Estimated by a model fitted to DFT

α-Al2O3 [R-3c], Li on Al's site next to Sn on Al's site | ML-HSE06 | pairing energy for (Li_Al–Sn_Al) (q = +1) from Li_Al (q = 0) + Sn_Al (q = +1) (energy released on pairing) 0.45 eV
monoclinic hafnium(IV) oxide, Cr-Sr pair (Cr_i–Sr_Hf) | ML-HSE06 | pairing energy for (Sr_Hf–Cr_i) (q = -1) from Sr_Hf (q = -2) + Cr_i (q = +1) (energy released on pairing) 0.89 eV
4H-carborundum, N-Fe pair (N_i–Fe_i) | surrogate HSE06 | pairing energy for neutral defects (energy released on pairing) 1.96 eV
Si (elemental silicon), Fe-Cl pair (Fe_i–Cl_i) | ML-predicted HSE06 | pairing energy for Fermi level at the conduction band minimum (energy released on pairing) 0.7 eV